Learned estimates of DFT results for known or invented materials (not simulated directly)

formula & symmetry & system & theory & remark & result \\
\hline
Y$_x$Bi$_{1-x}$ScO$_3$ (x = 0.5)/KNbO$_3$ on CaTiO$_3$(001) & - & - & an ML model of a dielectric-dependent hybrid + SOC & this method failed a lab check & valence band offset of Y$_{0.5}$Bi$_{0.5}$ScO$_3$ with respect to KNbO$_3$ 1.24 eV \\
Gd3Ga2 & I4/mcm & (100) surface & ML-r2SCAN+rVV10 & - & surface energy per unit area 1.29 J/m2 \\
Ag$_2$F$_6$Ru & P4$_2$/mnm & - & ML-r2SCAN meta-GGA & without LO-TO splitting & maximum zone-center phonon frequency (no LO-TO splitting) 588 1/cm \\
orthorhombic AuSn$_4$(010)/monoclinic Nb$_2$O$_5$(100) stack & - & - & ML-r2SCAN+rVV10 with HSE06 band edges & this method failed a lab check & n-type Schottky barrier height 0.17 eV \\
a-Sn–Zn–Ga–O (16.6 at.% Sn, 14.2 at.% Zn, 8.7 at.% Ga and 60.5 at.% O) & - & - & ML-r2SCAN+rVV10 & a learned potential made the glass & Young modulus 117 GPa \\
cubic Cu$_3$NbS$_4$ (copper niobium sulfide) & P$\bar{4}$3m, no. 215 & substitutional Cl impurity at the S site & ML-r2SCAN with HSE06 band edges & further charges may be stable & (0/-) defect level above the top of the valence band 2.53 eV \\
ZrNi metallic glass (atomic ratio Zr:Ni = 79:21) & - & - & ML-r2SCAN meta-GGA & a learned potential made the glass & density (d) 6.87 g/cm^3 \\
hexagonal Eu$_2$ZnSn$_3$ & P6$_3$/mmc, no. 194 & - & ML-r2SCAN meta-GGA & - & free-carrier plasma frequency 1.28 eV \\